N on O's site in Sb2CdO4 (I41/a) was studied in ML-r2SCAN with HSE06 band edges (remark: further charges may be stable), where its (+/0) thermodynamic transition level above the valence band edge equals 0.5 eV. Within ML-HSE06, Vac_V in cubic gallium vanadate (Pa-3, #205) (remark: further charges may be stable) is found to have a (+/0) thermodynamic transition level above the valence band edge of 2.8 eV.